compound & symmetry & functional & result \\
\hline
TaNi2Zn & P4/mmm & ML-r2SCAN meta-GGA & ħω_p 5.6 eV \\
HfSbNiAl5 & R3m & ML-r2SCAN meta-GGA & ħω_p 3.9 eV \\
LaY3Ni4 & R-3m & ML-r2SCAN meta-GGA & ħω_p 4.2 eV \\
TaFeAs & Pnma, No. 62 & ML-r²SCAN, from the Fermi surface & average unscreened plasma frequency 1.9 eV \\
Ti4SnGaN2 & P-6m2 & ML-r2SCAN meta-GGA & ħω_p 4.0 eV \\
YPdSn2 & P4/nmm, No. 129 & ML-r2SCAN meta-GGA & ħω_p 4.9 eV \\
Hf3GeCN & P-3m1, No. 164 & ML-r2SCAN meta-GGA & ħω_p 4.0 eV \\
La4YZr2Ga9Ir2 & P4/mmm, No. 123 & ML-r2SCAN meta-GGA & ħω_p 3.1 eV \\
Mg4Ti4ZnPd4Pt3 & Immm, No. 71 & ML-r2SCAN meta-GGA & ħω_p 3.1 eV \\
Ti6VZn3Al18 & R-3, No. 148 & ML-r2SCAN meta-GGA & ħω_p 2.7 eV \\
V2NbRh9 & R-3m, No. 166 & ML-r2SCAN meta-GGA & ħω_p 4.6 eV \\
BaAg2Au3 & P6/mmm & ML-r2SCAN meta-GGA & ħω_p 5.5 eV \\